Estimated by a model fitted to DFT

At the ML-r²SCAN+rVV10 level, rhombohedral Sb₂TeSe₂ (0001) with a hexagonal nickel antimonide (101̄1) overlayer (remark: this method failed a lab check: work of separation) shows a work of interfacial separation of 0.94 J/m2.

According to ML-r²SCAN+rVV10, orthorhombic potassium cuprate(III) (010) with a kesterite CZTS (100) overlayer has a work of interfacial separation of 0.19 J/m2.

At the ML-r²SCAN+rVV10 level, trigonal hafnium diselenide (0001) with a cubic cesium tellurium bromide (111) overlayer shows a work of interfacial separation of 0.24 J/m2.

According to ML-r²SCAN+rVV10, cubic Mo₃Ga (110) with a rhombohedral PdCoO₂ (011̄2) overlayer has a work of interfacial separation of 3.15 J/m2.

According to ML-r²SCAN+rVV10, monoclinic CuAl (101̄) with a cubic cobalt aluminide (110) overlayer has a work of interfacial separation of 3.34 J/m2.

At the ML-r²SCAN+rVV10 level, Cmcm TaB(010) on Pmc21 AlInN2(010) [wurtzite (10-10)] (remark: this method failed a lab check: work of separation) shows a work of interfacial separation of 3.67 J/m2.

According to ML-r²SCAN+rVV10, rhombohedral RbTbSe₂ (101̄4) with a phase III potassium nitrate (112̄0) overlayer has a work of interfacial separation of 0.41 J/m2.

At the ML-r²SCAN+rVV10 level, α-SrTa₂O₆ (100) with a fcc rhodium (100) overlayer (remark: this method failed a lab check: work of separation) shows a work of interfacial separation of 1.21 J/m2.

At the ML-r²SCAN+rVV10 level, β′-NbRu (101) with a hexagonal holmium (101̄1) overlayer shows a work of interfacial separation of 3.41 J/m2.

At the ML-r²SCAN+rVV10 level, D022 NbGa₃ (001) with a monoclinic Hf₂Te (001) overlayer shows a work of interfacial separation of 1.77 J/m2.

At the ML-r²SCAN+rVV10 level, Fm-3m Ni(111) on P-31m Ta2N(0001) shows a work of interfacial separation of 5.55 J/m2.

According to ML-r²SCAN+rVV10, perovskite gadolinium scandate (110) with a rhombohedral zinc hexafluorostannate (011̄2) overlayer has a work of interfacial separation of 1.16 J/m2.

At the ML-r²SCAN+rVV10 level, Mg(0001) on NaTaO3(010) (orthorhombic perovskite structure) (remark: this method failed a lab check: a work of adhesion's change between two substrates) shows a work of separation (WoS) of 0.65 J/m2.

According to ML-r²SCAN+rVV10, tetragonal CZTSe (100) with a tetragonal K₂MgH₄ (001) overlayer has a work of interfacial separation of 0.57 J/m2.

At the ML-r²SCAN+rVV10 level, orthorhombic CsS (010) with a hcp erbium (0001) overlayer (remark: this method failed a lab check: work of separation) shows a work of interfacial separation of 1.69 J/m2.

According to ML-r²SCAN+rVV10, Im-3m Li(110) on P63/mmc Co(10-11) has a work of interfacial separation of 2.36 J/m2.

According to ML-r²SCAN+rVV10, orthorhombic Cu₂SnTe₃ (010) with a C15 LuIr₂ (110) overlayer has a work of interfacial separation of 2.42 J/m2.

At the ML-r²SCAN+rVV10 level, Fm-3m Rh(100) on Cmcm YGe3(001) shows a work of interfacial separation of 4.06 J/m2.

At the ML-r²SCAN+rVV10 level, tetragonal titanium hydride (101) with an orthorhombic dimolybdenum carbide (101) overlayer shows a work of interfacial separation of 3.1 J/m2.

At the ML-r²SCAN+rVV10 level, cubic boron phosphide (111)B with a cubic TiW (110) [bcc (110)] overlayer (remark: this method failed a lab check: work of separation) shows a work of interfacial separation of 3.34 J/m2.

According to ML-r²SCAN+rVV10, orthorhombic Zr₂Se (010) with a cubic niobium carbide (100) overlayer has a work of interfacial separation of 2.38 J/m2.

According to ML-r²SCAN+rVV10, calcium (111) in contact with lanthanum oxyorthosilicate (1̄01) (X1 oxyorthosilicate structure) (remark: this method failed a lab check: a work of adhesion's change between two substrates) has a work of separation (WoS) of 1.01 J/m2.

According to ML-r²SCAN+rVV10, Fd-3m ZnAl2O4(111) on Pnna BiTaO4(010) has a work of interfacial separation of 2.29 J/m2.

According to ML-r²SCAN+rVV10, cubic LaZn (100) with an orthorhombic palladium monogermanide (011) overlayer has a work of interfacial separation of 2.78 J/m2.

According to ML-r²SCAN+rVV10, face-centered cubic silver (100) with a hexagonal zinc (0001) overlayer has a work of interfacial separation of 1.79 J/m2.

At the ML-r²SCAN+rVV10 level, R-3m LiPb(10-11) on Pnnm CuSe2(101) shows a work of interfacial separation of 1.5 J/m2.

At the ML-r²SCAN+rVV10 level, D022 NbGa₃ (001) with a cubic titanium carbide (100) overlayer shows a work of interfacial separation of 2.22 J/m2.

According to ML-r²SCAN+rVV10, hexagonal tungsten disulfide (0001) with a tetragonal zinc cyanamide (110) overlayer has a work of interfacial separation of 0.29 J/m2.

According to ML-r²SCAN+rVV10, F-43m CdSe(110) on Pm-3m BaZrO3(110) has a work of interfacial separation of 1.05 J/m2.

At the ML-r²SCAN+rVV10 level, orthorhombic disilicon dinitride oxide (110) with an α-Al (100) overlayer (remark: this method failed a lab check: work of separation) shows a work of interfacial separation of 1.62 J/m2.

According to ML-r²SCAN+rVV10, cubic YPt₃ (100) with a tetragonal yttrium tetraboride (100) overlayer has a work of interfacial separation of 3.39 J/m2.

At the ML-r²SCAN+rVV10 level, cubic scandium nitride (100) with a rock-salt indium monotelluride (111) overlayer (remark: this method failed a lab check: work of separation) shows a work of interfacial separation of 0.56 J/m2.